## Os7RhSi8 (space group R3, no. 146), (02-21) face
ML-r2SCAN+rVV10 results
surface energy: 2.54 J m⁻²